formula & method & remark & estimated gap with tail states [eV] \\
\hline
amorphous Si96Al4 oxynitride with 40% N & ML-r2SCAN meta-GGA & a learned potential made the glass & 3.67 \\